| crystal | space group | case | method | remark | result |
|---|---|---|---|---|---|
| Ac2CuSbTe5 | Pnma | - | ML-r2SCAN meta-GGA | - | K0 42.3 GPa |
| Hf3NbCo8 | P-4m2 | - | ML-DFT (PBEsol) | - | G-modulus 94 GPa |
| CoGe3S8F48 | C2/m | - | ML-HSE06 hybrid DFT | - | predicted band gap 3.66 eV |
| Ni2Ta2O7 | P-1 | - | ML-r2SCAN meta-GGA | - | ion-clamped dielectric constant 4.88 |
| P-3m1 PtSe2(0001) on I41/amd YPO4(110) | - | - | ML-r2SCAN+rVV10 with HSE06 band edges | this method failed a lab check | n-type Schottky barrier 3.93 eV |
| MgCdZn2O4 | I-42m | - | ML-r2SCAN meta-GGA | - | Tr(κL)/3 of the isotopically pure material at 300 K (BTE, r2SCAN functional) 16.2 W/m-K |
| Cu2ZnSnS4 | I-4 | - | ML-DD-r2SCANH with spin-orbit coupling | - | predicted band gap 1.22 eV |
| Bi2Te3 | R-3m | neutral Te vacancy, Te-rich | ML-r2SCAN+rVV10 | - | defect formation energy 1.84 eV |
| NiHfO3 | R3c | - | ML-r2SCAN+U | without LO-TO splitting | ω_max(Γ) 741 cm^-1 |
| Cs2NpHgI7Cl2 | P1 | - | ML-r2SCAN+rVV10 | - | me* 5.0 m0 |
| Pr5Zr3S12 | P1 | - | ML-r2SCAN meta-GGA | - | K0 72 GPa |
| Y2CoTi2N5 | C2/c | neutral vacant nitrogen site, nitrogen-rich environment | ML-r2SCAN meta-GGA | - | defect formation energy 1.96 eV |
| Rb3Ta2AsS11 | P4/mmm | - | ML-HSE06 hybrid DFT | - | predicted band gap 2.51 eV |
| Sr3(BO3)2 (strontium orthoborate) | R-3c | (0001) surface | ML-r2SCAN meta-GGA | - | ionization potential (IP) 4.76 eV |
| (301) Sc2InH2 surface | I4/mmm | - | ML-r2SCAN meta-GGA | - | work function Φ 3.61 eV |
| Nb2O5(110)–Zn(0001) interface | - | - | ML-r2SCAN+rVV10 with HSE06 band edges | - | n-type Schottky barrier 0.90 eV |